Neural-network predictions for possibly hypothetical materials (not calculations)

crystal & theory & remark & p-type SBH [eV] \\
\hline
Cr$_{3}$Ge/AlAs (001) interface & ML-r2SCAN with HSE06 band edges & this method failed a lab check & 1.09 \\
HfPd$_{3}$/diamond (111) interface & ML-r2SCAN with HSE06 band edges & this method failed a lab check & 1.13 \\
LaOs$_{2}$/3C-SiC (100) interface & ML-r2SCAN with HSE06 band edges & this method failed a lab check & 1.79 \\
ZrBi/ZnO (10$\bar{1}$0) interface & ML-r2SCAN with HSE06 band edges & this method failed a lab check & 2.96 \\
YNi3 on GaN(10-10) & ML-r2SCAN with HSE06 band edges & this method failed a lab check & 2.06 \\
Co2Si on Si(110), with segregated Bi & ML-r2SCAN with HSE06 band edges & this method failed a lab check & 0.77 \\
ScRu/GaN (0001) interface & ML-r2SCAN with HSE06 band edges & this method failed a lab check & 2.29 \\
TiPt$_{3}$/Si (100) interface & ML-r2SCAN with HSE06 band edges & this method failed a lab check & 0.49 \\
Rh$_{2}$Sn/ZnO (0001) interface & ML-r2SCAN with HSE06 band edges & this method failed a lab check & 2.53 \\
TiSi/ZnO (10$\bar{1}$0) interface & ML-r2SCAN with HSE06 band edges & this method failed a lab check & 2.69 \\
Au$_{3}$In/GaAs (100) interface & ML-r2SCAN with HSE06 band edges & this method failed a lab check & 0.42 \\
YH$_{2}$/3C-SiC (100) interface & ML-r2SCAN with HSE06 band edges & this method failed a lab check & 1.86 \\
Ti$_{3}$Ga/diamond (100) interface & ML-r2SCAN with HSE06 band edges & this method failed a lab check & 1.58 \\
ScRh3 on ZnO(000-1) & ML-r2SCAN with HSE06 band edges & this method failed a lab check & 2.59 \\
Ti$_{2}$Ga/ZnO (0001) interface & ML-r2SCAN with HSE06 band edges & this method failed a lab check & 3.17 \\
TiB2 on β-Ga2O3(100) & ML-r2SCAN with HSE06 band edges & this method failed a lab check & 4.06 \\
MoNi$_{4}$/6H-SiC (0001) interface & ML-r2SCAN with HSE06 band edges & this method failed a lab check & 1.59 \\
NiP$_{3}$/InAlAs$_{2}$ (110) interface & ML-r2SCAN with HSE06 band edges & this method failed a lab check & 0.87 \\
Ti$_{2}$AlN/AlGaN$_{2}$ (000$\bar{1}$) interface & ML-r2SCAN with HSE06 band edges & this method failed a lab check & 3.13 \\
LuSi/β-Ga$_{2}$O$_{3}$ (100) interface & ML-r2SCAN with HSE06 band edges & this method failed a lab check & 4.26 \\
NiP3 on 6H-SiC(000-1) & ML-r2SCAN with HSE06 band edges & this method failed a lab check & 1.99 \\
Nb$_{6}$C$_{5}$/InGaP$_{2}$ (110) interface & ML-r2SCAN with HSE06 band edges & this method failed a lab check & 1.05 \\
HfPd3 on GaN(10-10) & ML-r2SCAN with HSE06 band edges & this method failed a lab check & 2.21 \\
YAg/β-Ga$_{2}$O$_{3}$ (100) interface & ML-r2SCAN with HSE06 band edges & this method failed a lab check & 4.15 \\